Surrogate-model predictions

At the ML-r2SCAN+rVV10 level, a film of NbPd3(112) on TaSb2(20-1) shows a work of separation of 2.55 J/m².